Estimates from a network trained on simulations for known or invented materials (not calculations):

crystal	space group	system	method	result
La2Pt4AlB	Amm2	-	ML-r2SCAN	estimated E_g 0.0 eV
CsHf5In2Cu8	R-3m	-	ML-r2SCAN	bulk elastic modulus 64 GPa
Hg3ZrS2F6	P21	at 300 K	ML-r2SCAN	isotopically pure κ_ph 0.8 W m⁻¹ K⁻¹
SrHfGeO5	C2/c	-	ML-r2SCAN	m_h* 2.3 m_e